Surrogate-model predictions

crystal; functional; remark; result
Fm-3m HfO2(111) on P-3m1 BaMg2Sb2(10-11); ML-predicted r²SCAN+rVV10; -; work per unit area to separate the interface into two free surfaces 0.7 J/m^2
tetragonal SrNb4O6(001)/cubic SiC2N4(100) stack; ML-predicted r²SCAN+rVV10; this method failed a lab check: work of separation; work per unit area to separate the interface into two free surfaces 1.6 J/m^2
Ti(0001) on Mo-ended SrMoO3(001) (cubic perovskite structure); ML-predicted r²SCAN+rVV10; this method has passed no lab check, and failed one on pairs that react; reversible work per unit area to separate the interface into two free surfaces 4.1 J/m^2
V(110)–Mo2C(111) interface; ML-predicted r²SCAN+rVV10; this method has passed no lab check, and failed one on pairs that react; reversible work per unit area to separate the interface into two free surfaces 4.7 J/m^2
trigonal SiTe2(0001)/orthorhombic TiGe2(010) stack; ML-predicted r²SCAN+rVV10; -; work per unit area to separate the interface into two free surfaces 1.1 J/m^2
hexagonal Sm(0001)/cubic GaN(111)A stack; ML-predicted r²SCAN+rVV10; this method failed a lab check: work of separation; work per unit area to separate the interface into two free surfaces 3.6 J/m^2
InSe(0001) [P63/mmc]/zinc-blende BeTe(110) stack; ML-predicted r²SCAN+rVV10; -; work per unit area to separate the interface into two free surfaces 0.2 J/m^2
L12 ThRh3(111)/monoclinic MoO2(010) stack; ML-predicted r²SCAN+rVV10; -; work per unit area to separate the interface into two free surfaces 2.5 J/m^2
cubic NbO(100)/PbFCl-type BaHCl(001) stack; ML-predicted r²SCAN+rVV10; this method failed a lab check: work of separation; work per unit area to separate the interface into two free surfaces 1.1 J/m^2
hexagonal Ru(0001)/orthorhombic YCuS2(001) stack; ML-predicted r²SCAN+rVV10; this method failed a lab check: work of separation; work per unit area to separate the interface into two free surfaces 1.1 J/m^2
CuZn(110)–LaOBr(001) interface; ML-predicted r²SCAN+rVV10; this method failed a lab check: a work of adhesion's change between two substrates; reversible work per unit area to separate the interface into two free surfaces 0.3 J/m^2
cubic HoTl(111)/tetragonal MoSi2(001) stack; ML-predicted r²SCAN+rVV10; -; work per unit area to separate the interface into two free surfaces 2.6 J/m^2
tetragonal SnO2(100)/fluorite CaF2(110) stack; ML-predicted r²SCAN+rVV10; -; work per unit area to separate the interface into two free surfaces 1 J/m^2
hexagonal NbN(10-12)/cubic BaZrO3(100) stack; ML-predicted r²SCAN+rVV10; this method failed a lab check: work of separation; work per unit area to separate the interface into two free surfaces 2.5 J/m^2
TiSi2(010) [Fddd]/hexagonal LaSeF(0001) stack; ML-predicted r²SCAN+rVV10; this method failed a lab check: work of separation; work per unit area to separate the interface into two free surfaces 1.1 J/m^2
TiSi2(010) [Cmcm]/A15 Cr3Si(100) stack; ML-predicted r²SCAN+rVV10; -; work per unit area to separate the interface into two free surfaces 3.9 J/m^2
C2/m TiO(20-1) on Fm-3m LaSb(100); ML-predicted r²SCAN+rVV10; -; work per unit area to separate the interface into two free surfaces 1.2 J/m^2
Pm-3m LaZn(110) on Ia-3 Dy2O3(110); ML-predicted r²SCAN+rVV10; this method failed a lab check: work of separation; work per unit area to separate the interface into two free surfaces 1.9 J/m^2
orthorhombic Ru5Si3(110)/rhombohedral NaInSe2(01-12) stack; ML-predicted r²SCAN+rVV10; this method failed a lab check: work of separation; work per unit area to separate the interface into two free surfaces 1.5 J/m^2
rock-salt GdSb(100)/orthorhombic SrRuO3(010) stack; ML-predicted r²SCAN+rVV10; -; work per unit area to separate the interface into two free surfaces 3.4 J/m^2
cubic CuI(110)/orthorhombic LaInO3(100) stack; ML-predicted r²SCAN+rVV10; -; work per unit area to separate the interface into two free surfaces 0.8 J/m^2
fcc Cu(110)/CaCu5-type ThIr5(10-10) stack; ML-predicted r²SCAN+rVV10; -; work per unit area to separate the interface into two free surfaces 3.8 J/m^2
orthorhombic Nb2C(100)/cubic YB6(110) stack; ML-predicted r²SCAN+rVV10; -; work per unit area to separate the interface into two free surfaces 3.4 J/m^2
Fm-3m PtSn2(111) on P-3m1 BaMg2As2(0001); ML-predicted r²SCAN+rVV10; this method failed a lab check: work of separation; work per unit area to separate the interface into two free surfaces 1.3 J/m^2